Estimates, from a fitted model

# ML-estimated bandgap [eV]; ML-estimated linear thermal expansion coefficient [10⁻⁶/K]
Hf7SiO16: 5.99, 5.9
NaBiF4 (sodium bismuth fluoride): 5.15, 24.2
AlN0.92O0.08: 5.81, 4.1
RbEr2Ag3S5: 2.38, 14.5
Ag12As4S13: 2.05, 16.7
ZnS0.9Se0.1 (F-43m): 3.39, 7.4
Rb2CaCl4: 7.70, 30.8
Ag2Bi2S3Br2: 1.43, 18.3